ML-r2SCAN+D4 predicts that the (001) surface of HoScS3 in P21/m (remark: 4f levels left out) has an ionization potential of 6.35 eV.